Surrogate-model predictions

| crystal | method | remark | result |
|---|---|---|---|
| Fm-3m Pt(110) on top of P4/nmm LaOF(001) | ML-estimated r2SCAN+rVV10 | this method failed a lab check: work of separation | ideal work of separation (W_sep) 1.1 J/m^2 |
| Pm-3n Mo3Si(100) on Pbcn Mo2C(111) | ML-estimated r2SCAN+rVV10 | - | ideal work of separation (W_sep) 4.6 J/m^2 |
| P6_3/mcm Sc5Si3(0001) on top of Fm-3m Na2O(111) | ML-estimated r2SCAN+rVV10 | this method failed a lab check: work of separation | ideal work of separation (W_sep) 1.6 J/m^2 |
| P6/mmm TaB2(0001) on top of P4/mmm FePt(001) | ML-estimated r2SCAN+rVV10 | - | ideal work of separation (W_sep) 6.2 J/m^2 |
| Pbcn BiVO4(010) on top of P6_3mc AlN(10-10) | ML-estimated r2SCAN+rVV10 | - | ideal work of separation (W_sep) 2 J/m^2 |
| Pm-3m ScPt(111) on top of F-43m NiMnSb(111) | ML-estimated r2SCAN+rVV10 | - | ideal work of separation (W_sep) 3.1 J/m^2 |
| Cr(110) deposited on Li2CO3(001) | ML-estimated r2SCAN+rVV10 | this method failed a lab check: a work of adhesion's change between two substrates | separation work 0.4 J/m^2 |
| I-43d Y2C3(100) on top of C2/c V2Se9(110) | ML-estimated r2SCAN+rVV10 | this method failed a lab check: work of separation | ideal work of separation (W_sep) 2.9 J/m^2 |